- amorphous Y68Ta32 oxynitride with 14% N: ML-r2SCAN meta-GGA (remark: a learned potential made the glass) static dielectric constant 20.5
- Al3 Ni4 Ti1 (space group R-3m, No. 166): ML-r2SCAN meta-GGA bulk modulus 176 GPa
- SrAl (space group Cmcm), (010) surface: ML-RPBE adsorption energy of H by RPBE -0.32 eV
- AlF3(10−10) with a RuAl(110) overlayer: ML-r2SCAN+rVV10 with HSE06 band edges electron barrier 2.58 eV
- Re4 S4 Te5 (space group F-43m, No. 216), (110) surface: ML-RPBE adsorption energy of N by RPBE 0.75 eV
- Ba2 Pb1 Pd1 (space group P2_1/m, No. 11): ML-GGA-PBEsol formation energy -0.56 eV per atom
- MnAs(10-10) [P6_3/mmc]/Si3N4(10-10) [P6_3/m]: ML-r2SCAN+rVV10 with HSE06 band edges (remark: this method failed a lab check) electron barrier 3.76 eV
- amorphous Si–Sn–Nb–O–N (29.9 at.% Si, 6.4 at.% Sn, 1.5 at.% Nb, 33.6 at.% O and 28.6 at.% N): ML-r2SCAN+rVV10 (remark: a learned potential made the glass) Young's modulus 138 GPa
- In2 O4 Th1 (space group P4/mmm, No. 123): ML-r2SCAN and r2SCAN+rVV10 static dielectric constant 14.7
- In0.875Ga0.125As/In0.5625Al0.4375As0.6875Sb0.3125 on GaSb(001): ML-HSE06 + SOC (remark: this method failed a lab check) hole barrier from the first layer into the second -0.05 eV
- Fe3Al2Si3(001) [P-1] grown on NbAu2(11-20) [P6/mmm], lattice match 2: ML-r2SCAN+rVV10 (remark: this method failed a lab check) work of separation 3.79 J/m²
- amorphous AsTeSe (atomic ratio As:Te:Se = 40:4:56): ML-r2SCAN+rVV10 (remark: a learned potential made the glass) density 4.49 g/cm³
- ZnFe3O(PO4)3 (space group I41cd): ML-r2SCAN+U and HSE06 static dielectric constant 9.6
- Cs1 Nb6 Te8 (space group P-3, No. 147), (0001) surface: ML-r2SCAN+rVV10 surface energy 0.64 J/m²
- SrCuMn2O5 (space group P2/c): ML-r2SCAN+U hole mass 5.3 m_e
- Ag2 Al1 Ga1 O4 (space group P2_1/m, No. 11): ML-HSE06 hybrid DFT estimated band gap 2.36 eV
- Cs1 Fr7 O10 Ru2 (space group I2_13, No. 199): ML-PBE0 formation energy -1.24 eV per atom
- Ag2 Se1 Sn1 Te2 (space group Cmc2_1, No. 36), V_Se, in the growth regime where the defect forms most readily: ML-r2SCAN+rVV10 with HSE06 band edges (remark: further charges may be stable) formation energy with Fermi level in mid gap 1.11 eV
- Ho2 O3 P2 S8 Sn3 (space group P-1, No. 2), (01-1) surface, from the bulk band edges: ML-r2SCAN meta-GGA (remark: 4f levels left out) ionization energy 5.84 eV
- Co9 P10 Pr3 Ta7 (space group I-4m2, No. 119): ML-r2SCAN meta-GGA phonon-limited resistivity at 300 K 97 μΩ cm
- ScSiN2 (space group P63/mmc): ML-r2SCAN, quasi-harmonic to first order mean linear thermal expansion at 300 K by r2SCAN 6.2 10⁻⁶/K
- Bi impurity in Co at T = 550 K: ML-r2SCAN meta-GGA free energy of segregation to grain boundaries -1.07 eV
- two-layer Cu3Te2O6Br2: ML-r2SCAN+rVV10 (remark: this method failed a lab check) work of separation 0.272 J/m²
- I4/mmm CsAuCl3(001) on P21/c P2Se3(010): ML-r2SCAN+rVV10 with HSE06 band edges valence offset (film less substrate) 0.50 eV
- Cl6 Cs1 Li1 Pu1 (space group P-31c, No. 163): ML-r2SCAN+rVV10 formation energy -2.22 eV per atom
- AlBi2Te (space group P4/mmm), (110) surface: ML-r2SCAN+rVV10 surface energy 0.30 J/m²
- Cs1 Nd1 S2 (space group P6_3/mmc, No. 194): ML-r2SCAN meta-GGA electron effective mass 0.53 electron masses
- Hf1 O6 Si2 (space group Pa-3, No. 205): ML-r2SCAN meta-GGA static dielectric constant 7.6
- amorphous Gd2Si2O7 on 4H-SiC: ML-r2SCAN with hybrid band edges (remark: a learned potential made the glass; this method failed a lab check) electron barrier 1.73 eV
- ZnO(11−20) with an Al(111) overlayer: ML-r2SCAN+rVV10 (remark: this method failed a lab check) work of separation 1.53 J/m²
- Ga5TaGe4 (space group P4/m), (211) surface: ML-r2SCAN meta-GGA work function 4.39 eV
- Te3 Y4 (space group R-3m, No. 166), (01-12) surface: ML-r2SCAN meta-GGA surface energy 0.65 J/m²